Approximate values from a learned model for possibly hypothetical materials.

Calculations on ScHf2TiN4 (No. 10) with ML-HSE yield an estimated band gap of 0.00 eV. Calculations on Be3Mn4Si3O12Se (No. 218) with ML-HSE yield an estimated band gap of 4.73 eV. With ML-DD-r2SCANH with spin-orbit coupling, we obtain for SmAgS2 (No. 109) (remark: 4f levels left out) an estimated band gap of 1.98 eV. With ML-G0W0 with spin-orbit coupling, we obtain for AgScSnTe4 (No. 82) an estimated band gap of 1.48 eV. Calculations on FrSrAsSe3 (No. 14) with ML-HSE yield an estimated band gap of 2.52 eV. Calculations on AgPdF5 (No. 2) with ML-HSE yield an estimated band gap of 1.18 eV. With ML-HSE, we obtain for BaSrMnGe2O7 (No. 71) an estimated band gap of 1.96 eV. Calculations on Li5AgSb2 (No. 115) with ML-G0W0 with spin-orbit coupling yield an estimated band gap of 1.18 eV. Calculations on V12Co3Ni2Bi6O36 (No. 44) with ML-HSE yield an estimated band gap of 2.16 eV. Calculations on KLiPa2S5 (No. 140) with ML-HSE yield an estimated band gap of 0.52 eV. Calculations on NaLiAg2Cl4 (Pm) with ML-HSE yield an estimated band gap of 3.33 eV. With ML-HSE, we obtain for Pd3Rh2O7 (Ccce) an estimated band gap of 0.00 eV. With ML-DD-r2SCANH with spin-orbit coupling, we obtain for LiAgO (No. 139) an estimated band gap of 2.91 eV. With ML-G0W0 with spin-orbit coupling, we obtain for MgHgGe2P4 (No. 82) an estimated band gap of 1.83 eV. With ML-HSE, we obtain for La6SeCl8 (No. 148) an estimated band gap of 0.00 eV. Calculations on KLuMo2O8 (No. 60) with ML-DD-r2SCANH with spin-orbit coupling yield an estimated band gap of 6.64 eV.